Rough figures, taken from calculations and perturbed at random

{"compound": "ferroelectric orthorhombic HfO2", "system": "pair made of a substitutional carbon impurity at the oxygen site and a substitutional carbon impurity at the oxygen site", "method": "approximate HSE06 hybrid DFT", "remark": "the host may rearrange around C_O–C_O(+8); C_O–C_O(+8) may not be converged; the host may rearrange around C_O(+4); a level of C_O–C_O may be missing", "binding energy (positive if they attract) (C_O(+4) + C_O(+4) → C_O–C_O(+8)) [eV]": -0.65}